Approximate values from a learned model for real and hypothetical materials:

[ML-r²SCAN+U] MnMo2S4 (space group Fd-3m), evaluated at temperature T = 300 K: lattice thermal conductivity κ_pure of isotopically pure material = 15.5 W m-1 K-1
[ML-r²SCAN+rVV10] LiBSe2 (space group I-42d), evaluated at temperature T = 300 K: lattice thermal conductivity κ_pure of isotopically pure material = 11.1 W m-1 K-1
[ML-r²SCAN+rVV10] La2MgTe4 (space group R-3m): r2SCAN-BTE orientationally averaged lattice thermal conductivity at 300 K in the isotopically pure limit = 1.69 W m-1 K-1
[ML-r²SCAN+rVV10] MgCr2HfS6 (space group R3), evaluated at temperature T = 300 K: lattice thermal conductivity κ_pure of isotopically pure material = 6.8 W m-1 K-1
[ML-r²SCAN+rVV10] Sc2Ga6Sb6Se13 (space group P21/m): r2SCAN-BTE orientationally averaged lattice thermal conductivity at 300 K in the isotopically pure limit = 2.62 W m-1 K-1
[ML-r²SCAN] K4Sc2GeS3O4 (space group Amm2): r2SCAN-BTE orientationally averaged lattice thermal conductivity at 300 K in the isotopically pure limit = 1.77 W m-1 K-1
[ML-r²SCAN+rVV10] SrCaMgAsP (space group Cmc21), evaluated at temperature T = 300 K: lattice thermal conductivity κ_pure of isotopically pure material = 3.23 W m-1 K-1
[ML-r²SCAN] Lu2Ti2O7 (space group P41212), evaluated at temperature T = 300 K: lattice thermal conductivity κ_pure of isotopically pure material = 3.4 W m-1 K-1
[ML-r²SCAN+U] Mn2V(BO3)2 (space group C2/m), evaluated at temperature T = 300 K: lattice thermal conductivity κ_pure of isotopically pure material = 6.6 W m-1 K-1
[ML-r²SCAN+U+rVV10] CrOCl (space group Pmmn), evaluated at temperature T = 300 K: lattice thermal conductivity κ_pure of isotopically pure material = 30.7 W m-1 K-1
[ML-r²SCAN] AlCd5GaTe8 (space group P-1): r2SCAN-BTE orientationally averaged lattice thermal conductivity at 300 K in the isotopically pure limit = 1.95 W m-1 K-1
[ML-r²SCAN] Gd2Mo4O15 (space group P-1), evaluated at temperature T = 300 K: lattice thermal conductivity κ_pure of isotopically pure material = 1.02 W m-1 K-1
[ML-r²SCAN+rVV10] BaGeP2 (space group I-42d), evaluated at temperature T = 300 K: lattice thermal conductivity κ_pure of isotopically pure material = 1.53 W m-1 K-1
[ML-r²SCAN] MgZn26S27 (space group F-43m), temperature: 300: r2SCAN-BTE orientationally averaged lattice thermal conductivity at 300 K in the isotopically pure limit = 23.3 W m-1 K-1
[ML-r²SCAN] MgGa2H8 (space group P-3m1), evaluated at temperature T = 300 K: lattice thermal conductivity κ_pure of isotopically pure material = 3.4 W m-1 K-1
[ML-r²SCAN] SrScO(AsO4) (space group C2/c), evaluated at temperature T = 300 K: lattice thermal conductivity κ_pure of isotopically pure material = 2.82 W m-1 K-1
[ML-r²SCAN] BaSc2F8 (space group C2/m): r2SCAN-BTE orientationally averaged lattice thermal conductivity at 300 K in the isotopically pure limit = 3.06 W m-1 K-1
[ML-r²SCAN] KLiLuTaO5 (space group P4/nmm), evaluated at temperature T = 300 K: lattice thermal conductivity κ_pure of isotopically pure material = 3.12 W m-1 K-1
[ML-r²SCAN+U] Fe5SiO8 (space group R3m), evaluated at temperature T = 300 K: lattice thermal conductivity κ_pure of isotopically pure material = 6.6 W m-1 K-1
[ML-r²SCAN+rVV10] MgBAlTe4 (space group I-4), evaluated at temperature T = 300 K: lattice thermal conductivity κ_pure of isotopically pure material = 5.8 W m-1 K-1
[ML-r²SCAN+rVV10] BiGaTiS5 (space group Pnma), evaluated at temperature T = 300 K: lattice thermal conductivity κ_pure of isotopically pure material = 1.63 W m-1 K-1
[ML-r²SCAN+rVV10] TeSe (space group P3221), temperature: 300: r2SCAN-BTE orientationally averaged lattice thermal conductivity at 300 K in the isotopically pure limit = 1.54 W m-1 K-1
[ML-r²SCAN] AgAl9P4Se8 (space group C2), temperature: 300: r2SCAN-BTE orientationally averaged lattice thermal conductivity at 300 K in the isotopically pure limit = 3.8 W m-1 K-1
[ML-r²SCAN] Sr7NdSnN7 (space group Ibam), evaluated at temperature T = 300 K: lattice thermal conductivity κ_pure of isotopically pure material = 1.93 W m-1 K-1
[ML-r²SCAN] Pr2YB9O18 (space group P21/c): r2SCAN-BTE orientationally averaged lattice thermal conductivity at 300 K in the isotopically pure limit = 4.0 W m-1 K-1
[ML-r²SCAN] Sr2Cu2HfTe5 (space group P21), evaluated at temperature T = 300 K: lattice thermal conductivity κ_pure of isotopically pure material = 0.66 W m-1 K-1
[ML-r²SCAN+rVV10] Ca2TiSe4 (space group I-42d): r2SCAN-BTE orientationally averaged lattice thermal conductivity at 300 K in the isotopically pure limit = 0.78 W m-1 K-1
[ML-r²SCAN] KTiBe2P4N9 (space group P1): r2SCAN-BTE orientationally averaged lattice thermal conductivity at 300 K in the isotopically pure limit = 15.0 W m-1 K-1
[ML-r²SCAN] Ca6GeAsP3 (space group P1), evaluated at temperature T = 300 K: lattice thermal conductivity κ_pure of isotopically pure material = 2.01 W m-1 K-1
[ML-r²SCAN+rVV10] K2CeSnSe4 (space group P2/m), evaluated at temperature T = 300 K: lattice thermal conductivity κ_pure of isotopically pure material = 1.52 W m-1 K-1
[ML-r²SCAN] NaLaY2SiS7 (space group P63mc), at 300 K: lattice thermal conductivity κ_pure of isotopically pure material = 1.31 W m-1 K-1
[ML-r²SCAN] Sr4Zr3O10 (space group Pbca): r2SCAN-BTE orientationally averaged lattice thermal conductivity at 300 K in the isotopically pure limit = 2.21 W m-1 K-1